Estimated by a model fitted to DFT

anatase TiO2, K in place of one Ti atom next to interstitial Cr by ML-HSE06 → association energy for K_Ti(-3) + Cr_i(+3) → K_Ti–Cr_i(0) 1.31 eV
monoclinic HfO2 [P21/c], W at a Hf site beside a Ta_Hf substitution by ML-predicted HSE06 → binding energy at E_F = the conduction band's bottom -0.13 eV
c-In2O3, complex of Ti on the In sublattice and Be at a site normally held by In at nearest-neighbour separation by ML-HSE06 → pair binding energy at total charge +1 0.19 eV
wurtzite ZnO, Mo substituting for Zn in the first coordination shell of a single O vacancy by ML-HSE06 → binding energy (positive if they attract) (Mo_Zn(+1) + v_O(+2) → Mo_Zn–v_O(+3)) -0.4 eV